Estimates from a network trained on simulations (not simulated directly):

With ML-r2SCAN meta-GGA, we obtain for Sc3Ti7Nb2WC12 (Cmmm) a mean linear thermal expansion at 300 K of 6.3 ppm/K.

With ML-r2SCAN+rVV10, we obtain for the Cd (10$\bar{1}$0)–1L BiOI interface a unrelaxed work of separation of 0.30 J/m².

Calculations on Nb5V3S20 (Cm) with ML-HSE06 hybrid DFT yield a formation energy of -0.99 eV/atom.

With ML-r2SCAN meta-GGA, we obtain for a film of largely disordered MoSr on a-SiO$_2$ (remark: a learned potential made the glass; this method failed a lab check) an effective work function of 2.88 eV.

With ML-r2SCAN+rVV10, we obtain for Sc6Se (P-31m) a predicted band gap of 0.00 eV.

Calculations on a (01$\bar{1}$)-oriented surface of triclinic potassium gadolinium double molybdate (from the bulk band edges) with ML-HSE06 hybrid DFT yield an ionization energy of 8.30 eV.

Calculations on a S self-interstitial in Cu$_3$Er$_2$CsS$_5$ (Cmcm, No. 63) (Δμ at the growth limit of lowest defect ΔH$_f$) with ML-r2SCAN+rVV10 with HSE06 band edges (remark: further charges may be stable) yield a formation energy with Fermi level in mid gap of 1.63 eV.

With ML-r2SCAN meta-GGA, we obtain for SnSc$_6$As$_2$Se$_3$ (R$\bar{3}$m, No. 166) (remark: without LO-TO splitting) a highest zone-center phonon frequency of 278 cm-1.

Calculations on a-InSrON (39 at.% In, 4.8 at.% Sr, 42.2 at.% O and 14.1 at.% N) with ML-r2SCAN+rVV10 (remark: a learned potential made the glass) yield a formation energy of -1.48 eV/atom.

With ML-HSE06 + SOC, we obtain for Hg$_{0.4375}$Mg$_{0.5625}$S$_{0.5}$Se$_{0.5}$/In$_x$Al$_{1-x}$As (x = 0.0625), strained to In$_{0.3125}$Ga$_{0.6875}$As (001) (remark: this method failed a lab check) a hole barrier from the first layer into the second of -0.78 eV.

With ML-r2SCAN+rVV10, we obtain for InKSe$_2$ (I4/mcm, No. 140) a shear modulus of 17.2 GPa.

With ML-r2SCAN meta-GGA, we obtain for the Cr$_3$Ga/c-BN (001) interface an interface energy of 4.42 J/m².

With ML-r2SCAN+rVV10 with HSE06 band edges, we obtain for Mg$_2$Sn (110) [Fm$\bar{3}$m]/ZnSb$_2$O$_6$ (101) [P4$_2$/mnm] a valence offset (film less substrate) of 3.41 eV.

With ML-r2SCAN with HSE06 band edges, we obtain for the TiZn$_3$/β-Ga$_2$O$_3$ (100) interface (remark: this method failed a lab check) an electron barrier of 0.17 eV.

With ML-r2SCAN meta-GGA, we obtain for a neutral O vacancy in V$_4$Al$_3$ScO$_{16}$ (C2/c, No. 15) (O-rich) a formation energy of 4.63 eV.

Calculations on TiAl-ended Ti$_3$AlN (001) covered by Sc (0001) with ML-r2SCAN+rVV10 (remark: this method failed a lab check) yield a work of separation of 2.79 J/m².